# Values estimated by a neural network for possibly hypothetical materials

Calculations on Ni at the Zn position (Ni_{Zn}) in Ba₃SrZn₂W₂O₁₂ [No. 160] (at the allowed chemical potentials that minimize its formation energy) with ML-r2SCAN with HSE06 band edges (remark: further charges may be stable) yield a formation energy with the Fermi level at midgap of -0.2 eV.
Calculations on Ir₂Cu₂Zn₅ [No. 2] with ML-r²SCAN (remark: without LO-TO splitting) yield a maximum zone-center phonon frequency (no LO-TO splitting) of 253 cm⁻¹.